Task: estimate the ML-r²SCAN result for TbClBr2 (C2/m).
Answer: electron band mass 1.3 m_e

Task: estimate the ML-r2SCAN+rVV10 result for rhombohedral Ba2NF (R-3m).
Answer: electron band mass 0.6 m_e

Q: What does ML-r2SCAN+rVV10 give for orthorhombic Al20Si4P2O43 (Cccm)?
A: The electron band mass is 0.5 m_e.

Task: estimate the ML-r²SCAN result for MgHfSi2O7 (Imma).
Answer: electron band mass 0.7 m_e

Task: estimate the ML-r²SCAN result for cubic cadmium peroxide (Pa-3).
Answer: electron band mass 2.0 m_e

Task: estimate the ML-r2SCAN+rVV10 result for NaInI4 (P21/c).
Answer: electron band mass 1.2 m_e

Task: estimate the ML-HSE06 with spin-orbit coupling where it matters, over all directions result for orthorhombic Zn2SiO5 (Imm2).
Answer: electron band mass 0.5 m_e

Task: estimate the ML-r2SCAN+U result for trigonal NiZn(SO4)2 (P-3m1).
Answer: electron band mass 10 m_e

Q: What does ML-r²SCAN give for cubic Y4Al8Si9O36 (I-43m)?
A: The electron band mass is 0.6 m_e.

Q: What does ML-r2SCAN+rVV10 give for rhombohedral ordered Ca0.5Sr0.5Se (R-3m)?
A: The electron band mass is 0.4 m_e.

Q: What does ML-r2SCAN+U give for triclinic Bi2NiO5 (P-1)?
A: The electron band mass is 1.2 m_e.

Q: What does ML-r²SCAN give for monoclinic Sr2Ca3Al10Ge10O40 (C2/c)?
A: The electron band mass is 0.5 m_e.